Estimates for ideal, clean interfaces

Ti5Si3(10-11) (P63/mcm) on Ba4As2O(110) (I4/mmm) / ML-predicted r²SCAN+rVV10 (remark: this method failed a lab check: work of separation) / work of separation 1.59 J/m²
SrBi2Ta2O9(110) (Cmc21) on PdF4(110) (Fdd2) / ML-predicted r²SCAN+rVV10 / work of separation 1.89 J/m²
ScSb(100) (Fm-3m) on ThNi2(10-11) (P6/mmm) / ML-predicted r²SCAN+rVV10 / work of separation 1.8 J/m²
P-6m2 LiPd(10-11) on P-6m2 GaSe(0001) / ML-predicted r²SCAN+rVV10 (remark: this method failed a lab check: work of separation) / work of separation 0.88 J/m²
LiTl(100) (Pm-3m) on CoAsS(010) (Pca21) / ML-predicted r²SCAN+rVV10 (remark: this method failed a lab check: work of separation) / work of separation 1.43 J/m²
P-31c Ti3O(10-10) on I4/mcm W5Si3(100) / ML-predicted r²SCAN+rVV10 / work of separation 3.92 J/m²
RuAl(110) (Pm-3m) on KErTe2(10-11) (R-3m) / ML-predicted r²SCAN+rVV10 (remark: this method failed a lab check: work of separation) / work of separation 0.92 J/m²
RuAl(100) (Pm-3m) on ZnSb(010) (Pbca) / ML-predicted r²SCAN+rVV10 (remark: this method failed a lab check: work of separation) / work of separation 3.71 J/m²
Fm-3m TmN(100) on P63/mmc CaIn2P2(0001) / ML-predicted r²SCAN+rVV10 / work of separation 1.34 J/m²
AlTi4N3(0001) (P63/mmc) on BaCu2O2(100) (I41/amd) / ML-predicted r²SCAN+rVV10 (remark: this method failed a lab check: work of separation) / work of separation 2.24 J/m²
I41/amd ZrSiO4(100) on P-3m1 TiS2(0001) / ML-predicted r²SCAN+rVV10 / work of separation 0.31 J/m²
Pm-3m Cu3Au(100) on I4/mmm MoSi2(001) / ML-predicted r²SCAN+rVV10 / work of separation 3.67 J/m²
ThNi2(10-11) (P6/mmm) on CaPtF6(01-12) (R-3) / ML-predicted r²SCAN+rVV10 (remark: this method failed a lab check: work of separation) / work of separation 4.4 J/m²
Ca2SnO4(101) (Pbam) on MnF2(100) (P42/mnm) / ML-predicted r²SCAN+rVV10 / work of separation 0.98 J/m²
V2AlC(0001) (P63/mmc) on Mg2SiO4(100) (Pnma) / ML-predicted r²SCAN+rVV10 (remark: this method failed a lab check: work of separation) / work of separation 1.6 J/m²
P42/mnm MgTa2O6(101) on R-3c AlF3(10-14) / ML-predicted r²SCAN+rVV10 / work of separation 1.28 J/m²
MgCl2(0001) (P-3m1) on MgF2(101) (P42/mnm) / ML-predicted r²SCAN+rVV10 / work of separation 0.18 J/m²
Ti2GaC(0001) (P63/mmc) on VB(001) (Cmcm) / ML-predicted r²SCAN+rVV10 / work of separation 4.93 J/m²
P-62m Pd2Si(11-21) on P-6m2 LiPd(0001) / ML-predicted r²SCAN+rVV10 / work of separation 2.89 J/m²
Ta2Se3(10-1) (P21/m) on VNi3(001) (I4/mmm) / ML-predicted r²SCAN+rVV10 / work of separation 1.95 J/m²
P63/mmc Os(0001) on Pm-3n W(111) / ML-predicted r²SCAN+rVV10 / work of separation 5.99 J/m²
TaNi3(001) (Pmmn) on Au(111) (Fm-3m) / ML-predicted r²SCAN+rVV10 / work of separation 3.32 J/m²
NbTe4(100) (P4/mcc) on Al(110) (Fm-3m) / ML-predicted r²SCAN+rVV10 / work of separation 0.76 J/m²
NbSe3(001) (P21/m) on Ag(110) (Fm-3m) / ML-predicted r²SCAN+rVV10 / work of separation 1.1 J/m²
R-3m LiPb(01-12) on Fm-3m Co2MnSi(111) / ML-predicted r²SCAN+rVV10 / work of separation 2.34 J/m²
NbAu2(10-10) (P6/mmm) on Sr2Nb5O9(001) (P4/mmm) / ML-predicted r²SCAN+rVV10 / work of separation 2.47 J/m²
CaF2(111) (Fm-3m) on Cs2HgO2(101) (I4/mmm) / ML-predicted r²SCAN+rVV10 / work of separation 0.18 J/m²
Ta3Al2C(100) (P4132) on CaWO4(112) (I41/a) / ML-predicted r²SCAN+rVV10 (remark: this method failed a lab check: work of separation) / work of separation 1.7 J/m²
LaCu2(0001) (P6/mmm) on CeO2(111) (Fm-3m) / ML-predicted r²SCAN+rVV10 (remark: this method failed a lab check: work of separation) / work of separation 2.02 J/m²
BaCu2O2(100) (I41/amd) on La4Ti3O12(0001) (R-3) / ML-predicted r²SCAN+rVV10 / work of separation 1.33 J/m²
TiB2(10-11) (P6/mmm) on TaB(010) (Cmcm) / ML-predicted r²SCAN+rVV10 / work of separation 4.89 J/m²
Ru(10-11) (P63/mmc) on Ra(110) (Im-3m) / ML-predicted r²SCAN+rVV10 / work of separation 2.22 J/m²